Surrogate-model predictions

According to estimated HSE06, interstitial Li and an extra C atom between lattice sites on neighbouring sites in c-In2O3 has a charge-neutral pair binding energy of 0.46 eV.
According to ML-predicted hybrid DFT (HSE06), vanadium in an interstitial position neighboring a substitutional Bi impurity in Si has a pair binding energy (Bi_Si× + vanadiumᵢ× ⇌ (Bi_Si-vanadiumᵢ)×, positive means attraction) of 0.55 eV.
According to estimated HSE06, Ti occupying one B site in the first coordination shell of the Ge_B substitutional defect in cubic BN has a pair binding energy at total charge +2 of -0.72 eV.
According to ML-HSE06, the P_Si-Zr_Si complex in β-Si3N4 has an energy lowering upon pairing, P_Si(-1) + Zr_Si(0) → P_Si–Zr_Si(-1) of 1.01 eV.